Estimates, from a fitted model

For each compound: ML-estimated energy gap [eV]; ML-estimated volume per atom V₀ [Å³]; ML-estimated temperature of fusion [K]
AgSb0.2Bi0.8Te2: 0.24 29 880
TlLiTe2: 0.54 30 736
Ta3FeO6: 0.61 11.5 1909
I4/m Cs5Te3: 1.8 49 975
Rb3PrSb2: 0.9 43 1104
BNO4: 5.1 11.4 501
CaSn0.96Pd0.04Ge3O9: 4.4 13.4 1659
CsZn4Ga5S12: 3.4 22 1367
Rb4Ag14Ge3S15: 2.0 23 1007
CdAgP: 0.51 19.3 1046
CaBa2AlN3: 1.9 18.7 1428
As0.34P0.66: 0.23 20 939
FeIn2.9Si0.1: 0.07 21 946
CH6NSiI3: 2.8 19.1 479
CeCoO3: 1.8 11.8 1812
CaS2: 2.7 22 1404
PbSe0.97S0.03: 0.23 29 1325
ZnPt2Se2.76S0.24: 1.0 20 1285
BaS0.98W0.02O4: 7.0 14.4 1253
Ba0.3Sr0.7O: 4.9 18.2 2356
Immm Na2Pd0.92Cu0.08O2: 1.5 13.2 1260
Rb2KCl3: 8.2 34 924
InSnPSe: 0.65 26 1000
In0.89Ga1.11HgO4: 2.5 12.8 1571
Zn0.95Mn0.05Re2O8: 3.8 16.2 1014
Hg3Au2(SI4)2: 2.0 35 540
Ag2MgIn2S5: 2.1 23 1197
thulium niobate: 4.9 12.0 2084
Fm-3m Ce0.96Sm0.04O1.9: 3.2 13.4 2821
K2Ag3In3S7: 2.2 24 1039
FeAsSe3: 0.78 23 872
Cs2KInCl6: 4.8 32 994